Surrogate-model predictions for real and hypothetical materials.

Calculations on Ca and C on each other's sites in Ca2CO4 (space group I4/mmm) (charge: 0) with ML-r²SCAN yield a swap energy ΔE_swap for two nearby atoms of 6.11 eV.

With ML-r²SCAN, we obtain for V5Si3 on ZnSe(001) an interface energy of 1.47 J/m².

With ML-r²SCAN+rVV10, we obtain for the diamond-type C (110)/K (110) interface (remark: this method failed a lab check) a work of interfacial separation per unit area of 1.47 J/m².

Calculations on the NiSi2 (110)/Pd (111) interface with ML-r²SCAN+rVV10 (remark: this method failed a lab check) yield a work of interfacial separation per unit area of 4.11 J/m².

With ML-r²SCAN+rVV10, we obtain for MgBr2 (0001) (P-3m1)/InP (111)A (F-43m), coincidence cell 3 (remark: this method failed a lab check) an interface separation energy of 0.26 J/m².

With ML-r²SCAN, we obtain for Si36B2C33O (space group P31m) an enthalpy of formation of -0.28 eV/atom.

With ML-r²SCAN, we obtain for the (001) surface plane of HfTi2N4 (space group Cmcm, no. 63) a surface energy per unit area of 1.76 J/m².

With ML-r²SCAN, we obtain for KTaGe3B2O12 (space group R3m, no. 160) an εs of 8.8.

With ML-HSE06 with spin–orbit coupling, we obtain for In0.6875Ga0.3125As0.1875Sb0.8125/In0.875Ga0.125As0.875Sb0.125 grown on ZnTe(001) (remark: this method failed a lab check) a valence band offset Ev(In0.6875Ga0.3125As0.1875Sb0.8125) − Ev(In0.875Ga0.125As0.875Sb0.125) of 0.57 eV.

With ML-r²SCAN, we obtain for MgCdGaAgS4 (space group Cc, no. 9) a bulk elastic modulus of 62 GPa.

With ML-r²SCAN, we obtain for Y8PdSc2 (space group C2/m, no. 12) a plasma energy ħω_p of 1.67 eV.

With ML-r²SCAN, we obtain for a dilute La impurity in iridium (space group Fm-3m, no. 225) an enthalpy of solution from the pure element of 1.77 eV.

Calculations on sodium triniobate (space group P2_1/c, no. 14) with ML-r²SCAN, quasi-harmonic to first order yield a direction-averaged linear expansion coefficient αL(300 K) computed with the r2SCAN functional of 7.7 ×10⁻⁶ K⁻¹.

With ML-r²SCAN, we obtain for Zn2Gd2O5 (space group R3m, no. 160) an electronic dielectric constant of 4.21.

With ML-rev-vdW-DF2, we obtain for Nd2SeBr2 (space group R-3m, no. 166) an enthalpy of formation of -1.88 eV/atom.

Calculations on BeGeO3 (space group R3m, no. 160) with ML-r²SCAN yield a lattice contribution to the thermal conductivity at room temperature (directional average, single isotope per element, r2SCAN + BTE) of 42 W/mK.